Estimates from a network trained on simulations for materials that may not exist (not calculations):

When amorphous Hf63Ba17Si11Ni9 oxide is calculated with ML-r²SCAN with HSE06's shift (remark: a learned potential made the glass; this method failed a lab check), the n at 633 nm is 1.944.
We ran ML-r2SCAN meta-GGA on Cr4MnPt [F-43m] and found that its mass density is 9.8 g/cc.
We ran ML-r2SCAN meta-GGA on Mg3Ta6Si2Pt16W12 [P3m1] and found that its elastic constant C11 is 435 GPa.
When Tb3Zn3Ga8 [Immm] is calculated with ML-r2SCAN meta-GGA, the Im ε_inter at ħω = 0.75 eV is 51.2.
We ran ML-r2SCAN meta-GGA on Ni2IrCu2Zn2 [C2/m] and found that its reflectance dip wavelength is 498 nm.
We ran ML-r2SCAN meta-GGA on Ca3Sc6Ni3AgP [I4/mmm] and found that its solar absorptance of an opaque sample is 46.5 %.
When a (10-12)-oriented surface of NaBaInTeO6 [P-6c2] is calculated with ML-r²SCAN+U, the predicted surface band gap is 1.73 eV.
When Mn3Ga3Fe6Co [P1] is calculated with ML-r2SCAN meta-GGA, the Im(ε) at 633 nm is 21.0.